Surrogate-model predictions

Formula  System  Functional  Remark  Energy of the 0/-2 transition below the conduction band bottom [eV]
monoclinic HfO2  B on the Hf site next to Sc substituting for Hf  estimated HSE06  shallow levels aren't counted  4.36